Properties predicted by machine learning for known or invented materials.

ML-r2SCAN+U predicts that CoSb3(VO4)6 (R-3) has a predicted Eg^dir of 2.36 eV. ML-hybrid DFT (HSE06) predicts that K4Na3CaSbTe3 (P4/nmm) has a predicted Eg^dir of 2.14 eV. ML-hybrid DFT (HSE06) gives KCeCoF6 (P-31c) a predicted Eg^dir of 4.05 eV. ML-hybrid DFT (HSE06) gives C7H15ClN2O (P2_1) a predicted Eg^dir of 6.52 eV. ML-hybrid DFT (HSE06) predicts that ZnCdNi2F8 (Cmcm) has a predicted Eg^dir of 5.37 eV. ML-r2SCAN+U gives Ge3Ni2Sn(PO4)6 (P-1) a predicted Eg^dir of 3.79 eV. ML-hybrid DFT (HSE06) predicts that MgCdGeTe4 (I-4) has a predicted Eg^dir of 1.80 eV. ML-r2SCAN+rVV10 gives Hg5Zn7S12 (C2) a predicted Eg^dir of 1.12 eV. ML-hybrid DFT (HSE06) gives Rb2PbUO6 (Fm-3m) a predicted Eg^dir of 2.97 eV. ML-hybrid DFT (HSE06) gives Rb4Ba2BiSb (Amm2) a predicted Eg^dir of 0.64 eV. ML-hybrid DFT (HSE06) predicts that MgPt3O6 (Cmmm) has a predicted Eg^dir of 1.32 eV. ML-DFT (r2SCAN) predicts that RaPbTi2O6 (I4mm) has a predicted Eg^dir of 2.69 eV. ML-hybrid DFT (HSE06) gives Cs2SnGeP2 (Pmn2_1) a predicted Eg^dir of 1.69 eV. ML-hybrid DFT (HSE06) gives RaLaCrO4 (Pnma) a predicted Eg^dir of 4.04 eV. ML-r2SCANh gives LiAlC (P6_3mc) a predicted Eg^dir of 3.45 eV. ML-hybrid DFT (HSE06) predicts that BaCu2Sn2Te4 (Cm) has a predicted Eg^dir of 0.85 eV.